Ba3MgSn3 (C2/m) by ML-r²SCAN → Poisson's ratio (μ) 0.223